# ML estimates for possibly hypothetical materials

When AgTaO3/K0.5Na0.5SbO3 on NaSbO3(001) is calculated with an ML model of a dielectric-dependent hybrid+SOC (remark: this method failed a lab check), the band offset VBM(AgTaO3) − VBM(K0.5Na0.5SbO3) is 1.49 eV.